Predictions of a model fitted to DFT for known or invented materials

At the ML-r2SCAN+rVV10 with HSE06 band edges level, the Na(110)/Y<sub>2</sub>SiO<sub>5</sub>(−111) (X2 oxyorthosilicate type) interface shows an n-type Schottky barrier height of 1.71 eV. According to ML-r2SCAN+rVV10 with HSE06 band edges, the K(110)/Hf-terminated SrHfO<sub>3</sub>(101) (orthorhombic perovskite type) interface has an n-type Schottky barrier height of 0.90 eV. According to ML-r2SCAN+rVV10 with HSE06 band edges, Ag(111) on MgGa2O4(001) (spinel structure) has an n-type Schottky barrier height of 1.55 eV. At the ML-r2SCAN+rVV10 with HSE06 band edges level, the Cu(111)/ZrO<sub>2</sub>(−111) (baddeleyite structure) interface shows an n-type Schottky barrier height of 1.55 eV. At the ML-r2SCAN+rVV10 with HSE06 band edges level, the Rh(001)/LaAlO<sub>3</sub>(11−20) (rhombohedral perovskite type) interface shows an n-type Schottky barrier height of 2.04 eV. At the ML-r2SCAN+rVV10 with HSE06 band edges level, Co(0001) on SnO(001) (litharge structure) shows an n-type Schottky barrier height of -0.29 eV. According to ML-r2SCAN+rVV10 with HSE06 band edges, the Sn(100)/PbWO<sub>4</sub>(001) (scheelite type) interface has an n-type Schottky barrier height of 1.13 eV. According to ML-r2SCAN+rVV10 with HSE06 band edges, the Cr(110)/SiC(11−20) (4H structure) interface has an n-type Schottky barrier height of 1.35 eV.